Crystal & Symmetry & Method & Estimated Eg [eV] \\
\hline
RbZn6Al17Te32 & P1 & ML-HSE06 & 2.2 \\
K3Sb2N3O9F6 & C2/c & ML-HSE06 & 4.9 \\
Ga2CdSiAs4 & I-42m & ML-G0W0 with spin-orbit coupling & 1.3 \\
barium metaniobate & Pbam & ML-HSE06 & 4.0 \\
MgBi2O4 & P42/mbc & ML-HSE06 & 3.5 \\
CSe15O32 & Cm & ML-HSE06+D3 & 4.3 \\
cesium gallium antimonide CsGa6Sb7 & P21 & ML-HSE06 & 0.8 \\
Ti2H7C2NO & C2/m & ML-HSE06 & 2.4 \\
strontium tin bismuth phosphide Sr2SnBiP & P21/m & ML-HSE06 & 0.5 \\
copper nickel tin phosphide Cu3NiSnP10 & R3m & ML-HSE06 & 0.0 \\
intermetallic In2Sn18Au15 & I4/m & ML-HSE06 & 0.0 \\
Mn3SiO4 & Pmn21 & ML-HSE06 & 2.0 \\